Ba0.8Nb0.2O2.4/InAs; ML-r2SCAN with hybrid band edges (remark: a learned potential made the glass; this method failed a lab check); conduction band offset (Ba0.8Nb0.2O2.4 relative to InAs): 3.1 eV
SiSrO3/GaAs; ML-r2SCAN with hybrid band edges (remark: a learned potential made the glass; this method failed a lab check); conduction band offset (SiSrO3 relative to GaAs): 2.5 eV
amorphous Sc0.6Zr0.4O1.46N0.16 on 4H-SiC; ML-r2SCAN with hybrid band edges (remark: a learned potential made the glass; this method failed a lab check); conduction band offset (Sc0.6Zr0.4O1.46N0.16 relative to 4H-SiC): 0.2 eV
B2Hf2O7/Ge; ML-r2SCAN with hybrid band edges (remark: a learned potential made the glass; this method failed a lab check); conduction band offset (B2Hf2O7 relative to Ge): 3.3 eV
Ti0.6Mg0.4O1.37N0.15/GaN; ML-r2SCAN with hybrid band edges (remark: a learned potential made the glass; this method failed a lab check); conduction band offset (Ti0.6Mg0.4O1.37N0.15 relative to GaN): 0.7 eV
Lu0.9P0.1O1.6/Si; ML-r2SCAN with hybrid band edges (remark: a learned potential made the glass; this method failed a lab check); conduction band offset (Lu0.9P0.1O1.6 relative to Si): 2.0 eV
Al0.9Gd0.1O1.5/GaN; ML-r2SCAN with hybrid band edges (remark: a learned potential made the glass; this method failed a lab check); conduction band offset (Al0.9Gd0.1O1.5 relative to GaN): 2.5 eV
Nb0.6Sc0.4O1.8N0.2/monolayer WSe2; ML-r2SCAN with hybrid band edges (remark: a learned potential made the glass; this method failed a lab check); conduction band offset (Nb0.6Sc0.4O1.8N0.2 relative to WSe2): 0.0 eV
amorphous Ta0.8Ti0.2O2.4 on GaN; ML-r2SCAN with hybrid band edges (remark: a learned potential made the glass; this method failed a lab check); conduction band offset (Ta0.8Ti0.2O2.4 relative to GaN): 1.1 eV
Mg0.8Al0.2O1.1/4H-SiC; ML-r2SCAN with hybrid band edges (remark: a learned potential made the glass; this method failed a lab check); conduction band offset (Mg0.8Al0.2O1.1 relative to 4H-SiC): 0.1 eV
Mg0.8Nb0.2O1.11N0.12/SiGe3; ML-r2SCAN with hybrid band edges (remark: a learned potential made the glass; this method failed a lab check); conduction band offset (Mg0.8Nb0.2O1.11N0.12 relative to SiGe3): 1.8 eV
amorphous Pr0.8Hf0.2O1.6 on GaN; ML-r2SCAN with hybrid band edges (remark: a learned potential made the glass; this method failed a lab check; 4f levels left out); conduction band offset (Pr0.8Hf0.2O1.6 relative to GaN): 1.6 eV
Sn0.5Sc0.5O1.27N0.32/GaN; ML-r2SCAN with hybrid band edges (remark: a learned potential made the glass; this method failed a lab check); conduction band offset (Sn0.5Sc0.5O1.27N0.32 relative to GaN): -0.2 eV
amorphous La0.6Zr0.4O1.7 on monolayer WS2; ML-r2SCAN with hybrid band edges (remark: a learned potential made the glass; this method failed a lab check); conduction band offset (La0.6Zr0.4O1.7 relative to WS2): 3.1 eV
Lu0.6Sr0.4O0.79N0.34/4H-SiC; ML-r2SCAN with hybrid band edges (remark: a learned potential made the glass; this method failed a lab check); conduction band offset (Lu0.6Sr0.4O0.79N0.34 relative to 4H-SiC): -0.4 eV
Si0.6Am0.4O1.8/4H-SiC; ML-r2SCAN with hybrid band edges (remark: a learned potential made the glass; this method failed a lab check); conduction band offset (Si0.6Am0.4O1.8 relative to 4H-SiC): 1.6 eV
BeO/AlGaAs2; ML-r2SCAN with hybrid band edges (remark: a learned potential made the glass; this method failed a lab check); conduction band offset (BeO relative to AlGaAs2): 2.7 eV
Er0.7Hf0.3S1.65/Si; ML-r2SCAN with hybrid band edges (remark: a learned potential made the glass; this method failed a lab check; 4f levels left out); conduction band offset (Er0.7Hf0.3S1.65 relative to Si): 1.1 eV
Y0.8Al0.2O1.5/monolayer WS2; ML-r2SCAN with hybrid band edges (remark: a learned potential made the glass; this method failed a lab check); conduction band offset (Y0.8Al0.2O1.5 relative to WS2): 3.1 eV
Ti2Sc2O7/GaN; ML-r2SCAN with hybrid band edges (remark: a learned potential made the glass; this method failed a lab check); conduction band offset (Ti2Sc2O7 relative to GaN): 1.0 eV
Be0.8B0.2O1.1/4H-SiC; ML-r2SCAN with hybrid band edges (remark: a learned potential made the glass; this method failed a lab check); conduction band offset (Be0.8B0.2O1.1 relative to 4H-SiC): 2.3 eV
amorphous AlLaO3 on GaAs; ML-r2SCAN with hybrid band edges (remark: a learned potential made the glass; this method failed a lab check); conduction band offset (AlLaO3 relative to GaAs): 2.2 eV
Zr0.9Be0.1O1.9/4H-SiC; ML-r2SCAN with hybrid band edges (remark: a learned potential made the glass; this method failed a lab check); conduction band offset (Zr0.9Be0.1O1.9 relative to 4H-SiC): 0.4 eV
Sr0.5Ta0.5O1.5N0.17/4H-SiC; ML-r2SCAN with hybrid band edges (remark: a learned potential made the glass; this method failed a lab check); conduction band offset (Sr0.5Ta0.5O1.5N0.17 relative to 4H-SiC): 0.1 eV
YO0.91N0.39/monolayer MoS2; ML-r2SCAN with hybrid band edges (remark: a learned potential made the glass; this method failed a lab check); conduction band offset (Y1O0.91N0.39 relative to MoS2): 2.5 eV
Ti0.6La0.4O1.1N0.47/monolayer WSe2; ML-r2SCAN with hybrid band edges (remark: a learned potential made the glass; this method failed a lab check); conduction band offset (Ti0.6La0.4O1.1N0.47 relative to WSe2): 1.4 eV
amorphous Hf0.9Si0.1O1.45N0.36 on 3C-SiC; ML-r2SCAN with hybrid band edges (remark: a learned potential made the glass; this method failed a lab check); conduction band offset (Hf0.9Si0.1O1.45N0.36 relative to 3C-SiC): 2.1 eV
Ti0.6Si0.4Te2/GaN; ML-r2SCAN with hybrid band edges (remark: a learned potential made the glass; this method failed a lab check); conduction band offset (Ti0.6Si0.4Te2 relative to GaN): 1.0 eV
Mg0.6Hf0.4O1.4/4H-SiC; ML-r2SCAN with hybrid band edges (remark: a learned potential made the glass; this method failed a lab check); conduction band offset (Mg0.6Hf0.4O1.4 relative to 4H-SiC): 0.5 eV
Zn0.8Si0.2O1.2/monolayer WSe2; ML-r2SCAN with hybrid band edges (remark: a learned potential made the glass; this method failed a lab check); conduction band offset (Zn0.8Si0.2O1.2 relative to WSe2): 0.2 eV
GeO2/In2AsP; ML-r2SCAN with hybrid band edges (remark: a learned potential made the glass; this method failed a lab check); conduction band offset (GeO2 relative to In2AsP): 1.9 eV
Ta0.9Al0.1O2.4/3C-SiC; ML-r2SCAN with hybrid band edges (remark: a learned potential made the glass; this method failed a lab check); conduction band offset (Ta0.9Al0.1O2.4 relative to 3C-SiC): 1.4 eV